Estimates, from a fitted model

OK so Pr0.9La0.1B5.87 has an ML-estimated workfunction of 3.13 electron volts.
OK so zinc palladium bismuth oxide (ZnPdBi2O6) has an ML-estimated band gap E_g of 1.32 eV.
OK so Sr3Al6Ga2Hg3Sb11 has an ML-estimated hardness of 2.17 GPa.
OK so tetragonal Cu1.85Ba0.66Hg0.44Hf0.05Sn0.95S4.1 (I-4) has an ML-estimated band gap E_g of 1.39 eV.
OK so Cu2HgGeS0.9O3.1 has an ML-estimated band gap E_g of 1.17 eV.
OK so CsSmGeO4 has an ML-estimated band gap E_g of 5.63 eV.
OK so K5Li6(BSe2)11 has an ML-estimated band gap E_g of 2.09 eV.
OK so BaRh2Si4S6 has an ML-estimated band gap E_g of 0.74 eV.